Surrogate-model predictions

[ML-predicted HSE06] ZB InP, Be_{In}-C_{P}: binding energy (positive if they attract) (Fermi level at mid-gap) = -0.63 eV
[ML-predicted HSE06] monoclinic HfO2 [P21/c], interstitial F next to interstitial Li: binding energy (positive if they attract) (F_i(-1) + Li_i(+1) → F_i–Li_i(0)) = 0.67 eV
[estimated HSE06] wurtzite ZnO, Y_{Zn}-Li_{i}: binding energy (positive if they attract) (between neutral defects) = -0.39 eV
[ML-estimated HSE06] monoclinic ZrO2, Ag_{Zr}-H_{i}: binding energy (positive if they attract) (Ag_Zr(-3) + H_i(-1) → Ag_Zr–H_i(-4)) = -0.2 eV
[estimated HSE06] 3C-SiC [F-43m], S_{C}-F_{i}: binding energy (positive if they attract) (between neutral defects) = 3.34 eV
[ML-estimated HSE06] beta-Ga2O3 [C2/m], Sc_{Ga}-V_{O}: binding energy (positive if they attract) (Sc_Ga(0) + v_O(0) → Sc_Ga–v_O(0)) = -0.17 eV
[ML-estimated HSE06] α-Al2O3 [R-3c], As_{Al}-Ca_{Al}: binding energy (positive if they attract) (As_Al(+2) + Ca_Al(-1) → As_Al–Ca_Al(+1)) = 1.2 eV
[ML-HSE06] zinc blende AlAs [F-43m], Ge_{Al}-Hf_{Al}: binding energy (positive if they attract) (Ge_Al(+1) + Hf_Al(0) → Ge_Al–Hf_Al(+1)) = 0.04 eV
[ML-estimated HSE06] wurtzite GaN [P63mc], Ca on Ga's site next to Si on N's site: binding energy (positive if they attract) (Ca_Ga(-1) + Si_N(-1) → Ca_Ga–Si_N(-2)) = -0.91 eV
[ML-estimated HSE06] w-AlN, C_{N}-Be_{i}: binding energy (positive if they attract) (Fermi level at the conduction band's bottom) = 0.35 eV
[ML-predicted HSE06] zinc blende GaAs, Fe_{Ga}-Fe_{Ga}: binding energy (positive if they attract) (between neutral defects) = 0.2 eV
[estimated HSE06] rhombohedral LaAlO3 [R-3c], interstitial F next to interstitial Fe: binding energy (positive if they attract) (between neutral defects) = 3.58 eV